# Machine-learning estimates for real and hypothetical materials

Calculations on HgBe4I10 in I-4, No. 82 with ML-r2SCAN+U+rVV10 yield a bulk modulus K of 11 GPa.
With ML-r2SCAN+rVV10, we obtain for Cs2SnS3 in C2/m, No. 12 an isotope-pure κph at T = 300 K, averaged over directions (BTE, r2SCAN) of 0.4 W m-1 K-1.
Calculations on an AuCu/SiGe(100) Schottky junction with ML-r2SCAN with HSE06 band edges (remark: this method failed a lab check) yield an electron barrier height of 0.8 eV.
Calculations on the KTa0.5Sb0.5O3–Ba0.5Pb0.5SnO3 heterointerface grown on SrTiO3(001) with an ML model of a dielectric-dependent hybrid + spin-orbit coupling (remark: this method failed a lab check) yield a valence band step from the second layer to the first layer of -0.9 eV.
With ML-r2SCAN meta-GGA, we obtain for the (111) surface plane of Zr4PtN2 in Cmcm, No. 63 a work function Φ of 3.4 eV.
With ML-RPBE, we obtain for the (100) surface plane of Pb16S7 in I-43m, No. 217 a surface energy γ of 0.1 J m-2.
Calculations on Pnma Ni2Si(001) on Pnma SrZnO2(101) with ML-r2SCAN+rVV10 with HSE06 band edges (remark: this method failed a lab check) yield an electron barrier height of 0.9 eV.
Calculations on the (100) surface plane of Sc7Ga5Si4Tc2Ir in P1, No. 1 with ML-GGA-PBEsol yield a work function Φ of 3.9 eV.
Calculations on the (100) surface plane of Ba2Ag3SnBi4 in P-4m2, No. 115 with ML-r2SCAN+rVV10 yield a work function Φ of 3.8 eV.
With ML-r2SCAN+rVV10, we obtain for a two-layer HfNBr slab (remark: this method failed a lab check) a work of adhesion (Wad) of 0.25 J m-2.
With ML-r2SCAN meta-GGA, we obtain for amorphous PtNiGaB (atomic ratio Pt:Ni:Ga:B = 59:12:10:19) (remark: a learned potential made the glass) a ΔEf of -0.3 eV atom⁻¹.
With ML-r2SCAN meta-GGA, we obtain for a crystalline Mo3WC4 electrode on amorphous Al2O3 (remark: a learned potential made the glass) an unrelaxed W_sep of 0.9 J m-2.
With an ML model of the study of adsorption in HSE06 (starting from r2SCAN's structures), we obtain for the (001) surface plane of Mg6In5Ge in P2/m, No. 10 a HSE06 adsorption energy of H2O of -0.5 eV.
With ML-r2SCAN+rVV10, we obtain for NaLa5Mg4W4O24 in Cm an estimated E_gap of 3.4 eV.
With an ML model of a learned potential, we obtain for amorphous Al24.9La8.6Ge5.4O61.1 a volumetric mass density of 4.0 g/cm^3.
With ML-r2SCAN+U, with HSE06's ε∞, we obtain for MgThV2O8 in P-1, No. 2 a static dielectric constant of 15.